Estimates, from a fitted model

# ML-estimated bulk modulus B [GPa]; ML-estimated average atomic volume [Å³]
CaFe$_4$O$_7$ = 160 11.2
CsAg3Te2 = 28 30
Al0.8Ti0.088Co6.32W0.792 = 210 11.6
MnTaSe3 = 52 21
HoV$_2$ = 90 18.9
Ba(AsO3)2 = 90 13.8
RbC$_3$ = 24 21
Sm$_2$Sn$_2$S$_7$ = 73 22